Estimated by a model fitted to DFT

At the ML-estimated r2SCAN+rVV10 level, LaMg2(111)/terbium(0001) shows a work of separation W_sep of 2.03 J m⁻². At the ML-estimated r2SCAN+rVV10 level, I-42d CuBSe2(101) on P-4m2 AlInP2(112) [zincblende (110)] shows a work of separation W_sep of 1.12 J m⁻². According to ML-estimated r2SCAN+rVV10, zirconium disilicide (010)/platinum(100) has a work of separation W_sep of 5.45 J m⁻². According to ML-estimated r2SCAN+rVV10, P63/mmc Ho(0001) on Fm-3m LaS(100) has a work of separation W_sep of 1.4 J m⁻². At the ML-estimated r2SCAN+rVV10 level, Pm-3m YPt3(110) on P63/mmc PtSn(10-11) shows a work of separation W_sep of 3.27 J m⁻². According to ML-estimated r2SCAN+rVV10, Pa-3 MgTe2(110) on Pm-3m SrZrO3(110) has a work of separation W_sep of 0.94 J m⁻². According to ML-estimated r2SCAN+rVV10, sodium hydride (100)/strontium tungstate (101) has a work of separation W_sep of 0.5 J m⁻². At the ML-estimated r2SCAN+rVV10 level, Rb2HgO2(101)/lanthanum oxytelluride (102) shows a work of separation W_sep of 0.8 J m⁻².